Compound & Theory & Remark & Effective work function [eV] \\
\hline
a-ZrO$_2$ with a crystalline MoZrN$_2$ overlayer, interfacial oxygen 7 nm⁻² & ML-r2SCAN & a learned potential made the glass; this method failed a lab check & 4.76 \\
Sc3Ag on amorphous ZrO2 & ML-r2SCAN & a learned potential made the glass; this method failed a lab check & 3.60 \\
crystalline Au3Ta on amorphous SiO2 & ML-r2SCAN & a learned potential made the glass; this method failed a lab check & 4.57 \\
a-SiO$_2$ with a Bi$_3$Ta overlayer & ML-r2SCAN & a learned potential made the glass; this method failed a lab check & 4.11 \\